Estimates from a network trained on simulations for materials that may not exist (not first-principles results)

* SrAgAs in P63/mmc, Sr on Ag's site, in the growth that favours it most: ML-r2SCAN with HSE06 band edges (remark: further charges may be stable) E_form (E_F at midgap) 1.9 eV
* ZnSb2O6 in P42/mnm, W on Sb's site, in the growth that favours it most: ML-r2SCAN with HSE06 band edges (remark: further charges may be stable) E_form (E_F at midgap) -0.3 eV
* AgAl₅S₈ in F4̄3m, S vacancy defect, at the defect's most favorable μ limit: ML-r2SCAN with HSE06 band edges (remark: further charges may be stable) E_form (E_F at midgap) 1.2 eV
* CsBeP in P4/nmm, Cs vacancy defect, at the defect's most favorable μ limit: ML-r2SCAN with HSE06 band edges (remark: further charges may be stable) E_form (E_F at midgap) 0.4 eV
* 9R perovskite barium metasilicate, C replacing O, at the defect's most favorable μ limit: ML-r2SCAN with HSE06 band edges (remark: further charges may be stable) E_form (E_F at midgap) 3.1 eV
* sodium thioarsenate in Pmn2₁, N replacing S, at the defect's most favorable μ limit: ML-r2SCAN with HSE06 band edges (remark: further charges may be stable) E_form (E_F at midgap) 3.4 eV
* LiGeBO4 in I-4, Ni on B's site, in the growth that favours it most: ML-r2SCAN with HSE06 band edges (remark: further charges may be stable) E_form (E_F at midgap) 1.7 eV
* Na3SeS2 in P-62m, B on Se's site: an ML model of the study of a defect (r2SCAN+rVV10, against HSE06's band edges, with one trapped carrier's self-interaction removed) (remark: further charges may be stable) ΔE_f of the defect at midgap under optimal growth conditions for its formation 3.3 eV
* RaTiF₆ in R3̄m, P replacing F, at the defect's most favorable μ limit: ML-r2SCAN with HSE06 band edges (remark: further charges may be stable) E_form (E_F at midgap) 2.0 eV
* copper indium oxide in P6₃/mmc, N replacing O, at the defect's most favorable μ limit: ML-r2SCAN with HSE06 band edges (remark: further charges may be stable) E_form (E_F at midgap) 3.6 eV
* Cu2Al2Te3S in C2, F on Te's site, in the growth that favours it most: ML-r2SCAN+rVV10 with HSE06 band edges (remark: further charges may be stable) E_form (E_F at midgap) 2.5 eV
* Bi₂Te₂S in R3̄m, Sn replacing Bi, at the defect's most favorable μ limit: ML-r2SCAN+rVV10 with HSE06 band edges (remark: further charges may be stable) E_form (E_F at midgap) 0.3 eV